Q: What does ML-HSE06+SOC give for In0.0625Ga0.9375As0.625Sb0.375/Al0.125Ga0.875Sb on InP(001) (remark: this method failed a lab check)?
A: The hole barrier from the first layer into the second is -0.43 eV.

Task: estimate the ML-HSE06+SOC result for a Ga0.5625In0.4375As/Al0.4375In0.5625As heterostructure, (001) orientation, at the in-plane lattice constant of AlP0.5Sb0.5 (remark: this method failed a lab check).
Answer: hole barrier from the first layer into the second 0.20 eV